| Formula | Space group | Method | m_e* [m_0] |
|---|---|---|---|
| ZnK2GeTe2S2 | P-3m1 | ML-r²SCAN, without spin-orbit coupling, over all directions | 0.35 |
| Bi4CuTh3BaP | Cc | ML-r²SCAN+rVV10 | 0.45 |
| PtPdF8 | C2/m | ML-r²SCAN+rVV10 | 3.5 |
| InTl2K3O6 | C2/m | ML-r2SCAN | 0.33 |
| SnZrSc2O6 | P1 | ML-r2SCAN | 1.73 |
| Cu2PbSiS4 | I-42m | ML-r2SCAN | 0.54 |
| C13H13NO2 | P21 | ML-r²SCAN+rVV10 | 6.3 |
| PuBi2Fr3S6 | C2/m | ML-r²SCAN+rVV10 | 10.4 |
| neodymium perchlorate | P63/m | ML-r2SCAN | 1.83 |
| CuHo2SrO5 | Pnma | ML-r2SCAN | 14.3 |
| SrYFeO4 | P4/mbm | ML-r²SCAN+U | 10.5 |
| FrAuPo | Pmma | ML-r²SCAN+rVV10 | 0.29 |